# Output of a DFT surrogate for known or invented materials

When orthorhombic ScNiP2 (Fmm2) is calculated with ML-r2SCAN meta-GGA, the visible light transmittance of a 10 nm film is 27.2 %.
We ran ML-r2SCAN meta-GGA on tetragonal V5AuBi4 (I4) and found that its volume is 21.9 Å^3/atom.
When Sb2Pt5Ga (I4mm) is calculated with ML-r2SCAN meta-GGA, the average interband ε₂ between 800 and 2500 nm is 41.0.
When cubic Ni16Se7 (I-43m) is calculated with ML-r2SCAN meta-GGA, the interband part of Im ε(ω) at a photon energy of 0.75 eV is 49.0.
We ran ML-r2SCAN meta-GGA on orthorhombic LaYSnGe3 (Pmm2) and found that its real part of the dielectric constant at a wavelength of 633 nm is -2.3.
We ran ML-r2SCAN meta-GGA on monoclinic Co4Ni8Rh (C2/m) and found that its current spin polarisation P is 61 %.
When rhombohedral KErO2 (R-3m) is calculated with ML-r2SCAN meta-GGA, the me* along c is 0.77 m0.
We ran ML-r2SCAN meta-GGA on monoclinic Mg4AsTl (C2/m) and found that its average interband ε₂ between 800 and 2500 nm is 15.7.
When monoclinic Ce3As2N2 (C2/m) is calculated with ML-r2SCAN meta-GGA, the me* along c is 10.3 m0.
We ran ML-r2SCAN+rVV10 with HSE06 band edges on the trigonal Ta2C (01-11)/trirutile ZnSb2O6 (100) contact (remark: this method failed a lab check) and found that its hole injection barrier is 3.32 eV.
When monoclinic P5S8 (Pm) is calculated with ML-r2SCAN+rVV10, the elastic constant C11 is 26 GPa.
When orthorhombic Ni5Zn3 (Cmmm) is calculated with ML-r2SCAN meta-GGA, the longitudinal wave speed cL is 5.52 km/s.